Surrogate-model predictions

Vacancy-mediated hydrogen diffusion in SiC (P63mc) (4H, on C's site, paired with a vacancy of C, charge -1) was studied in ML-r2SCAN, where its migration barrier equals 2.95 eV. Interstitial Fe paired with the H interstitial at nearest-neighbour distance in monoclinic HfO2 was studied in ML-predicted HSE06, where its binding energy for all-neutral constituents equals 1.86 eV. Within ML-predicted HSE06, the Li_Al substitutional defect directly beside Zn substituting for Al in sapphire (Al2O3) is found to have a binding energy for Li_Al(-1) + Zn_Al(-1) → Li_Al–Zn_Al(-2) of -0.07 eV. Substitutional Hf on the Ge site and an empty Ge lattice site on neighbouring sites in SiGe, ordered as zinc blende (the real alloy is random) was studied in ML-predicted HSE06, where its equilibrium binding energy at the conduction band's bottom equals 0.72 eV. Pd_N + V_N complex in ZrN (rock-salt) was studied in ML-predicted r2SCAN, where its energy barrier for diffusion (excluding formation) equals 3.54 eV. Within ML-predicted HSE06, a Mn interstitial beside an extra, interstitial Cl atom in 2H-WS2 (P63/mmc) is found to have a pair binding energy (Cl_i(-1) + Mn_i(+1) → Cl_i–Mn_i(0)) of 1.08 eV. A single Zn atom replacing Zr directly beside Si occupying one Zr site in monoclinic ZrO2 was studied in ML-estimated HSE06 (remark: shallow levels aren't counted), where its E(0/-2) − E_VBM equals 1.36 eV. The 1NN complex of the Nb-on-Zn substitution with Al occupying one Zn site in wurtzite ZnO was studied in ML-estimated HSE06, where its complex binding energy with E_F at mid-gap equals -1.15 eV.